Estimated by a model fitted to DFT

wurtzite ZnO (P63mc), C on O's site next to Lu on Zn's site; ML-estimated HSE06 hybrid DFT (remark: shallow levels aren't counted); (2+/+) level relative to the valence band maximum: 0.53 eV
sapphire (alumina), complex formed by B replacing Al and Hf replacing Al; ML-predicted HSE06 hybrid DFT (remark: shallow levels aren't counted); (+/-) level relative to the valence band maximum: 6.28 eV
CuAu-I ordered InGaAs2 (P-4m2, No. 115), complex formed by Mo replacing Ga and Nb replacing Ga, ordered alloy; ML-predicted HSE06 hybrid DFT (remark: shallow levels aren't counted); (+/0) level relative to the valence band maximum: 0.46 eV
wurtzite GaN (P63mc), Be on Ga's site next to Y on Ga's site; ML-estimated HSE06 hybrid DFT (remark: shallow levels aren't counted); (0/-) level relative to the valence band maximum: 0.57 eV
quartz (silica) (P3221, No. 154), complex formed by Sc replacing Si and a Si vacancy; estimated HSE06 hybrid DFT (remark: shallow levels aren't counted); (2-/3-) level relative to the valence band maximum: 6.02 eV
β-Si3N4 (P63/m), Be on Si's site next to interstitial Mn; ML-HSE06 hybrid DFT (remark: shallow levels aren't counted); (0/-) level relative to the valence band maximum: 3.13 eV
C (Fd-3m), interstitial Fe next to interstitial Li; ML-HSE06 hybrid DFT (remark: shallow levels aren't counted); (+/0) level relative to the valence band maximum: 3.39 eV
4H-silicon carbide, complex formed by Ti replacing Si and a vanadium interstitial defect; surrogate HSE06 hybrid DFT (remark: shallow levels aren't counted); (3+/2+) level relative to the valence band maximum: 0.53 eV
zinc-blende GaAs (F-43m), La on Ga's site next to O on As's site; ML-predicted HSE06 hybrid DFT (remark: shallow levels aren't counted); (+/-) level relative to the valence band maximum: 0.89 eV
c-boron nitride, complex formed by Al replacing B and Zr replacing B; surrogate HSE06 hybrid DFT (remark: shallow levels aren't counted); (0/-) level relative to the valence band maximum: 4.98 eV
zinc-blende SiGe (F-43m, No. 216), complex formed by Au replacing Ge and P replacing Si, ordered alloy; ML-HSE06 hybrid DFT (remark: shallow levels aren't counted); (-/2-) level relative to the valence band maximum: 1.08 eV
monoclinic ZrO2 (P21/c), Al on Zr's site next to C on Zr's site; estimated HSE06 hybrid DFT (remark: shallow levels aren't counted); (-/3-) level relative to the valence band maximum: 4.35 eV